A fitted model's guesses for possibly hypothetical materials:

- monoclinic CsH2AsO3Se (Cm, monoclinic): ML-r2SCAN meta-GGA hole effective mass 5 m0
- BaLi3Gd2O10 (P-1): ML-r2SCAN meta-GGA hole effective mass 5 m0
- orthorhombic Zn3MnRa2P4 (Ibam, orthorhombic): ML-r²SCAN+rVV10 hole effective mass 0.9 m0
- monoclinic NaBH3 (C2/m, monoclinic): ML-r2SCAN meta-GGA hole effective mass 2.2 m0
- tetragonal Ga3Mn2As3O16 (I4_1/amd, tetragonal): ML-r2SCAN meta-GGA hole effective mass 7 m0
- triclinic Ag2LiK7H4Br6 (P-1, triclinic): ML-r²SCAN+rVV10 hole effective mass 8 m0
- monoclinic AgYBaSe3 (P2_1/m, monoclinic): ML-r²SCAN+rVV10 hole effective mass 0.8 m0
- trigonal AgYP2Se6 (P-31c, trigonal): ML-r²SCAN+rVV10 hole effective mass 2.1 m0
- monoclinic ZrGe2O6 (Cm, monoclinic): ML-r2SCAN meta-GGA hole effective mass 5 m0
- tetragonal BaLi2I4 (I422, tetragonal): ML-r2SCAN meta-GGA hole effective mass 1.3 m0
- tetragonal Mg2Cs3H7 (I4/mmm, tetragonal): ML-r2SCAN meta-GGA hole effective mass 1.4 m0
- triclinic C4H14N3O12S2Tb (P-1, triclinic): ML-r²SCAN+rVV10 hole effective mass 17 m0
- hexagonal NaRbPH (P-6m2, hexagonal): ML-r²SCAN+rVV10 hole effective mass 1.6 m0
- orthorhombic Y2O5Si (Cmcm, orthorhombic): ML-r2SCAN meta-GGA hole effective mass 2.4 m0
- monoclinic PaCr3Na3O8 (C2, monoclinic): ML-r²SCAN+U hole effective mass 9 m0
- ThNCl (P4/nmm): ML-r2SCAN meta-GGA hole effective mass 1.2 m0